# Surrogate-model predictions (not simulated directly)

[ML-HSE06 + spin-orbit coupling] junction between In0.1875Al0.375Ga0.4375Sb and In0.1875Al0.0625Ga0.75As0.5Sb0.5 on a (001) InAs substrate (remark: this method failed a lab check): electron barrier from the first layer into the second = -0.7 eV
[ML-HSE06 + spin-orbit coupling] junction between Ga0.625Al0.375Sb and AlSb0.75As0.25 on a (001) GaSb substrate (remark: this method failed a lab check): electron barrier from the first layer into the second = 0.0 eV
[ML-HSE06 + spin-orbit coupling] junction between Ga0.375In0.625As and In0.1875Al0.8125As0.75Sb0.25 on a (001) InP substrate (remark: this method failed a lab check): electron barrier from the first layer into the second = 1.0 eV
[ML-HSE06 + spin-orbit coupling] junction between Ga0.3125Al0.6875As and Ga0.125Al0.875As on a (001) GaAs substrate (remark: this method failed a lab check): electron barrier from the first layer into the second = -0.1 eV
[ML-HSE06 + spin-orbit coupling] In0.1875Al0.8125As0.125P0.875/InAs on GaAs(110) (remark: this method failed a lab check): electron barrier from the first layer into the second = -0.6 eV
[ML-HSE06 + spin-orbit coupling] Cd0.1875Mg0.8125S0.3125Se0.6875/Al0.6875Ga0.3125P0.875Sb0.125 on GaAs(110) (remark: this method failed a lab check): electron barrier from the first layer into the second = 0.0 eV
[ML-HSE06 + spin-orbit coupling] junction between Al0.875Ga0.125As0.0625Sb0.9375 and In0.0625Al0.5Ga0.4375Sb on a (001) GaSb substrate (remark: this method failed a lab check): electron barrier from the first layer into the second = 0.0 eV
[ML-HSE06 + spin-orbit coupling] junction between HgTe0.625Se0.375 and Cd0.5Hg0.5Te on a (001) CdTe substrate (remark: this method failed a lab check): electron barrier from the first layer into the second = 0.6 eV
[ML-HSE06 + spin-orbit coupling] In0.875Al0.125As0.4375Sb0.5625/AlAs0.0625Sb0.9375 on GaSb(001) (remark: this method failed a lab check): electron barrier from the first layer into the second = 0.9 eV
[ML-HSE06 + spin-orbit coupling] junction between InP and Cd0.6875Mg0.3125S0.9375Te0.0625 on a (001) InP substrate (remark: this method failed a lab check): electron barrier from the first layer into the second = 0.1 eV
[ML-HSE06 + spin-orbit coupling] junction between GaP0.875As0.125 and GaSb0.25As0.75 on a (001) GaAs substrate (remark: this method failed a lab check): electron barrier from the first layer into the second = 0.0 eV
[ML-HSE06 + spin-orbit coupling] junction between Ge0.34375Si0.65625 and Cd0.0625Mg0.9375S0.8125Se0.1875 on a (001) Si0.5Ge0.5 substrate (remark: this method failed a lab check): electron barrier from the first layer into the second = 0.4 eV
[ML-HSE06 + spin-orbit coupling] junction between Ga0.3125In0.6875As and In0.125Al0.75Ga0.125As0.1875Sb0.8125 on a (001) AlSb substrate (remark: this method failed a lab check): electron barrier from the first layer into the second = 1.4 eV
[ML-HSE06 + spin-orbit coupling] junction between Ge0.5Si0.5 and Zn0.625Hg0.375S on a (110) Ge substrate (remark: this method failed a lab check): electron barrier from the first layer into the second = -0.5 eV
[ML-HSE06 + spin-orbit coupling] junction between Ga0.5Al0.5As and MgTe0.5625Se0.4375 on a (110) GaSb substrate (remark: this method failed a lab check): electron barrier from the first layer into the second = 1.0 eV
[ML-HSE06 + spin-orbit coupling] junction between Ga0.3125In0.6875As and CdTe0.0625Se0.9375 on a (001) InAs substrate (remark: this method failed a lab check): electron barrier from the first layer into the second = 0.3 eV
[ML-HSE06 + spin-orbit coupling] junction between GaP0.5As0.5 and AlP on a (001) Al0.625Ga0.375P substrate (remark: this method failed a lab check): electron barrier from the first layer into the second = -0.6 eV
[ML-HSE06 + spin-orbit coupling] junction between GaSb and In0.75Ga0.25As0.375Sb0.625 on a (001) GaAs substrate (remark: this method failed a lab check): electron barrier from the first layer into the second = -0.5 eV
[ML-HSE06 + spin-orbit coupling] junction between Al0.75In0.25As and Ga0.6875In0.3125As on a (001) In0.75Al0.25P substrate (remark: this method failed a lab check): electron barrier from the first layer into the second = -0.7 eV
[ML-HSE06 + spin-orbit coupling] junction between Al0.5625Ga0.4375As0.1875Sb0.8125 and ZnS0.25Se0.625Te0.125 on a (001) In0.125Al0.875Sb substrate (remark: this method failed a lab check): electron barrier from the first layer into the second = -0.7 eV
[ML-HSE06 + spin-orbit coupling] junction between In0.5625Al0.3125Ga0.125As and GaSb0.3125As0.6875 on a (001) In0.5Al0.5As substrate (remark: this method failed a lab check): electron barrier from the first layer into the second = 0.0 eV
[ML-HSE06 + spin-orbit coupling] In0.3125Ga0.6875As/In0.8125Al0.1875As on InP(001) (remark: this method failed a lab check): electron barrier from the first layer into the second = 0.1 eV
[ML-HSE06 + spin-orbit coupling] junction between Ge0.40625Si0.59375 and Ga0.625In0.375P on a (001) Si0.78125Ge0.21875 substrate (remark: this method failed a lab check): electron barrier from the first layer into the second = 0.3 eV
[ML-HSE06 + spin-orbit coupling] junction between Ga0.9375Al0.0625As and Al0.25Ga0.75As0.375P0.625 on a (001) AlP0.75Sb0.25 substrate (remark: this method failed a lab check): electron barrier from the first layer into the second = 0.1 eV